Estimates for ideal, clean interfaces

Task: estimate the estimated r2SCAN+rVV10 result for 4H silicon carbide (0001)A covered by hexagonal hafnium diboride (0001) (remark: this method failed a lab check: work of separation).
Answer: work of separation 5.42 J m⁻²

Task: estimate the estimated r2SCAN+rVV10 result for P21/m ZrS3(001) on Pnma Sr3GeO(100).
Answer: work of separation 1.3 J m⁻²

Q: What does estimated r2SCAN+rVV10 give for rosiaite-type lead metaantimonate (10-11) covered by cubic yttrium dihydride (110) (remark: this method failed a lab check: work of separation)?
A: The work of separation is 2.57 J m⁻².

Task: estimate the estimated r2SCAN+rVV10 result for cubic chromium nitride (100) covered by trigonal tellurium (10-10).
Answer: work of separation 0.63 J m⁻²

Task: estimate the estimated r2SCAN+rVV10 result for Pm-3n Mo3Ge(110) on Pm-3m YPd3(110).
Answer: work of separation 4.28 J m⁻²

Q: What does estimated r2SCAN+rVV10 give for zircon-type terbium vanadate (100) covered by trigonal thulium oxysulfide (0001)?
A: The work of separation is 1.03 J m⁻².

Q: What does estimated r2SCAN+rVV10 give for P63/mmc Cr2AlC(0001) on Cmcm ZrGe2(021)?
A: The work of separation is 3.87 J m⁻².

Task: estimate the estimated r2SCAN+rVV10 result for Fm-3m Ca(110) on Pnnm OsSb2(110) (remark: this method failed a lab check: work of separation).
Answer: work of separation 2.11 J m⁻²

Q: What does estimated r2SCAN+rVV10 give for Ir(001) on Si3N4(10−10) (β-silicon nitride structure) (remark: this method failed its lab check)?
A: The work of separation is 2.94 J m⁻².

Task: estimate the estimated r2SCAN+rVV10 result for orthorhombic magnesium germanium nitride (010) covered by rhombohedral strontium cyanamide (01-12).
Answer: work of separation 1.01 J m⁻²

Task: estimate the estimated r2SCAN+rVV10 result for hexagonal Nb4AlC3 (0001) covered by orthorhombic ruthenium diboride (110).
Answer: work of separation 5.24 J m⁻²

Q: What does estimated r2SCAN+rVV10 give for cubic strontium oxide (100) covered by cubic LaNi2 (111) (remark: this method failed a lab check: work of separation)?
A: The work of separation is 0.89 J m⁻².